ML-r2SCAN meta-GGA predicts that Ba1 O4 Sr1 Ti1 [I4mm] has a hole effective mass m_h* of 2.1 m₀.

ML-r2SCAN meta-GGA predicts that B10 Cs2 Lu6 O22 S3 [P-1] has a hole effective mass m_h* of 4 m₀.